Source of all values: a machine-learned model estimating the named method's output, not calculations or measurements. Some random noise has been added.

Based on ML-predicted HSE06, the pair binding energy for the first-neighbour pair formed by interstitial Li and the Ru_i defect in bulk 2H-MoS2 (remark: all defects neutral) is estimated at 0.5 eV.
At the ML-predicted r2SCAN+rVV10 level, the separation energy per unit area (after relaxation, impurity kept on the side that minimizes the energy) for a film of W(110) on PtCoO2(11-20) (delafossite structure) with 3/4 ML of C at the interface (remark: this method has passed no lab check, and failed one on pairs that react) is about 2.25 J/m2.
The table lists the ML-predicted r2SCAN energy of segregation (dopant at the optimal interface site minus dopant in the semiconductor) for Sn substituting for Si at the amorphous Hf0.5Zr0.5O1.45N0.36/Si(001) interface (remark: an idealized interface; a learned potential made the glass) as about -0.06 eV.
This section concerns monoclinic ZrO2 with Al at an interstitial site sitting right next to N occupying one O site (remark: all defects neutral), whose defect-defect binding energy in ML-predicted HSE06 is about 4.09 eV.
As for an interstitial Hf atom and Ti occupying one Hf site in adjacent positions in the HfO2 (P21/c) lattice (remark: all defects neutral), the pairwise binding energy with ML-predicted HSE06 comes out at 2.1 eV.
For an overlayer of Co(0001) on corundum-type In2O3(01-12) with 7.9e14 atoms/cm² of F at the buried interface (remark: this method failed a lab check: a work of adhesion's change between two substrates), the relaxed separation energy per unit area at the ML-predicted r2SCAN+rVV10 level of theory is 1.23 J/m2.
ML-predicted r2SCAN+rVV10 impurity-modified work of separation for Ta(110) bonded to HfO2(001) (tetragonal zirconia structure) with 3.9e14 atoms/cm² of Zr in between (remark: this method failed a lab check: a work of adhesion's change between two substrates): about 2.0 J/m².
In the ML-predicted r2SCAN description of Al at a site normally held by Si at the interface of Nb4N5 on Si(001) (remark: an idealized interface), the bulk-to-interface segregation energy is about -1.3 eV.
In ML-predicted r2SCAN, the relaxed interfacial work of separation associated with VSi-ended V3Si(001) (A15 structure) coated with Al3Sc(111), with 6.9 H atoms per square nanometre at the boundary (remark: not checked against measurements) is 2.3 J/m².
Within ML-predicted HSE06, the binding energy (neutral pair relative to its separate neutral parts, positive if bound) for substitutional Re on the Al site and the Zn-on-Al substitution side by side in Al2O3 (C2/m) comes to 2.1 eV.
With ML-predicted r2SCAN, the interface segregation energy for one Co atom in an interstitial position at the interface of amorphous ErLaO3 on Si(001) (remark: an idealized interface; a learned potential made the glass) is -0.64 eV.
The ML-predicted HSE06 value of the binding energy (energy released when two neutral defects form a neutral pair) for a defect pair in Ge with Br on the Ge sublattice next to an interstitial Zn atom is 2.9 eV.
